Estimates for ideal, clean interfaces

estimated r2SCAN+rVV10 gives P6/mmm TiB2(0001) grown on P212121 GeF2(101) (remark: this method failed a lab check: work of separation) a separation work of 3.26 J/m².